Estimated by a model fitted to DFT

ML-predicted r2SCAN+rVV10 run on SnF3(110) [Fm-3m]/ZnCl2(010) [Pna2_1] junction finished: ideal work of separation (W_sep) = 0.33 J/m^2
ML-predicted r2SCAN+rVV10 run on WP2(010) [Cmc2_1]/AgGaTe2(101) [I-42d] junction (remark: this method failed a lab check: work of separation) finished: ideal work of separation (W_sep) = 0.62 J/m^2
ML-predicted r2SCAN+rVV10 run on Co(111) [Fm-3m]/ZrSi2(021) [Cmcm] junction finished: ideal work of separation (W_sep) = 3.5 J/m^2
ML-predicted r2SCAN+rVV10 run on Cmcm CaAg(001) on P63/m Si3N4(10-10) (remark: this method failed a lab check: work of separation) finished: ideal work of separation (W_sep) = 2.45 J/m^2
ML-predicted r2SCAN+rVV10 run on NdHg(111) [Pm-3m]/LaSb(100) [Fm-3m] junction finished: ideal work of separation (W_sep) = 1.28 J/m^2
ML-predicted r2SCAN+rVV10 run on VTc(111) [Pm-3m]/CaF2(111) [Fm-3m] junction (remark: this method failed a lab check: work of separation) finished: ideal work of separation (W_sep) = 0.74 J/m^2
ML-predicted r2SCAN+rVV10 run on P6/mmm TiB2(0001) on Pnma CaTiO3(100) (remark: this method failed a lab check: work of separation) finished: ideal work of separation (W_sep) = 3.17 J/m^2
ML-predicted r2SCAN+rVV10 run on In(110) [I4/mmm]/HoHg(111) [Pm-3m] junction finished: ideal work of separation (W_sep) = 2.02 J/m^2
ML-predicted r2SCAN+rVV10 run on ThS2(011) [Pnma]/BaTiO3(010) [Amm2] junction finished: ideal work of separation (W_sep) = 1.4 J/m^2
ML-predicted r2SCAN+rVV10 run on MoGe2(001) [Pnma]/ZnTe(110) [F-43m] junction (remark: this method failed a lab check: work of separation) finished: ideal work of separation (W_sep) = 1.55 J/m^2
ML-predicted r2SCAN+rVV10 run on P63/mmc Sr(10-11) on I4/mmm In(110) finished: ideal work of separation (W_sep) = 1.51 J/m^2
ML-predicted r2SCAN+rVV10 run on W2C(010) [Pbcn]/Na(110) [Im-3m] junction finished: ideal work of separation (W_sep) = 1.86 J/m^2
ML-predicted r2SCAN+rVV10 run on CdTe(110) [F-43m]/InP(110) [F-43m] junction finished: ideal work of separation (W_sep) = 0.54 J/m^2
ML-predicted r2SCAN+rVV10 run on RuAl(100) [Pm-3m]/LaRh2(111) [Fd-3m] junction finished: ideal work of separation (W_sep) = 3.67 J/m^2
ML-predicted r2SCAN+rVV10 run on Os(0001) on a Si2N2O(010) substrate (remark: this method failed its lab check) finished: separation work = 2.51 J/m^2
ML-predicted r2SCAN+rVV10 run on NiWO4(120) [P2/c]/AlGaN2(100) [Pmc2_1] [wurtzite (11-20)] junction finished: ideal work of separation (W_sep) = 2.42 J/m^2